Machine-learning estimates, not calculations

| crystal | symmetry | system | method | result |
|---|---|---|---|---|
| hafnon, HfSiO4 | - | Mg_Hf-V_O pair | estimated HSE06 | pair binding energy at total charge -2 0.08 eV |
| alpha-SnO | - | substitutional Zn on the Sn site paired with B on the Sn sublattice at nearest-neighbour distance | estimated HSE06 | binding energy for B_Sn(0) + Zn_Sn(0) → B_Sn–Zn_Sn(0) 0.44 eV |
| α-quartz SiO2 | - | F substituting for O next to an extra, interstitial C atom | estimated HSE06 | binding energy (positive if they attract) (F_O(-1) + C_i(0) → F_O–C_i(-1)) 4.02 eV |
| monoclinic HfO2 | - | aluminum atom occupying a hafnium site paired with a missing hafnium atom | ML-HSE06 | energy released by the reaction Al_Hf(-1) + v_Hf(0) → Al_Hf–v_Hf(-1) 0.77 eV |
| A-type La2O3 | - | complex of Hf substituting for La and a Co interstitial | ML-predicted HSE06 | energy gain upon Hf_La(0) + Co_i(-1) → Hf_La–Co_i(-1) 0.65 eV |
| anatase TiO2 | - | complex of substitutional Ge on the Ti sublattice and N on the O site | ML-HSE06 | binding energy (positive if they attract) (Fermi level at the host's own trapped hole's level) 0.31 eV |
| Hf0.5Zr0.5O2 in hafnia's polar orthorhombic form, with Hf and Zr in alternate (001) planes | - | complex of substitutional Y on the Zr sublattice and a vacant Hf site | ML-predicted HSE06 | energy lowering upon pairing, Y_Zr(-1) + v_Hf(0) → Y_Zr–v_Hf(-1) 0.48 eV |
| bulk 2H-MoS2 | - | vacant Mo site next to Nb occupying one Mo site | surrogate HSE06 | binding energy (positive if they attract) (Fermi level at the conduction band's bottom) -0.66 eV |
| zinc-blende GaAs | F-43m | substitutional Sr on the Ga sublattice paired with an extra, interstitial Cr atom | ML-predicted HSE06 | binding energy (positive if they attract) (Fermi level at the conduction band's bottom) 0.27 eV |
| monoclinic ZrO2 | - | Re on the Zr sublattice and the Si_Zr substitutional defect on neighbouring sites | ML-predicted HSE06 | energy lowering upon pairing, Re_Zr(+3) + Si_Zr(0) → Re_Zr–Si_Zr(+3) 0.79 eV |
| InGaZnO4 | P2/m | 1NN complex of one Li atom in place of a host Ga atom with Sb on the In sublattice, an ordered alloy | surrogate HSE06 | pair binding energy (Li_Ga(0) + Sb_In(+2) → Li_Ga–Sb_In(+2)) 0.25 eV |
| 4H-SiC | P63mc | I on Si's site next to N on Si's site | surrogate HSE06 | binding energy (positive if they attract) (I_Si(-1) + N_Si(-1) → I_Si–N_Si(-2)) 1 eV |